CuTi2O5 [Cmcm, orthorhombic], (001)-oriented surface, from the bulk band edges; ML-r2SCAN+U; ionization potential 6.17 eV
GaSb [F-43m, cubic], (100)-oriented surface, from the bulk band edges; ML-r2SCAN+rVV10; ionization potential 4.48 eV
BaLa2O4 [C2/m], (201) surface, from the bulk band edges; ML-hybrid DFT (HSE06); ionization potential 5.17 eV
Cr3Sn2Se4S9 [P21/c, monoclinic], (100)-oriented surface, from the bulk band edges; ML-r2SCAN+rVV10; ionization potential 5.85 eV
BaGe2O5 [Pnma], (100) surface, from the bulk band edges; ML-hybrid DFT (HSE06); ionization potential 6.10 eV
K2YIO6 [Fm-3m, cubic], (211)-oriented surface, from the bulk band edges; ML-DFT (r2SCAN); ionization potential 5.80 eV
CdS [P6422, hexagonal], (11-21)-oriented surface, from the bulk band edges; ML-r2SCAN+rVV10; ionization potential 6.20 eV
AgTaS3 [Cc], (010) surface, from the bulk band edges; ML-r2SCAN+rVV10; ionization potential 5.91 eV
Ba2FeBiS5 [I-42m, tetragonal], (101)-oriented surface, from the bulk band edges; ML-r2SCAN+rVV10; ionization potential 5.15 eV
Sr2CaSbP [P4/mmm, tetragonal], (100)-oriented surface, from the bulk band edges; ML-r2SCAN+rVV10; ionization potential 2.62 eV
K2PdCl4 [P4/ncc, tetragonal], (001)-oriented surface, from the bulk band edges; ML-hybrid DFT (HSE06); ionization potential 5.94 eV
MnO [Cmcm], (100) surface, from the bulk band edges; ML-hybrid DFT (HSE06); ionization potential 4.75 eV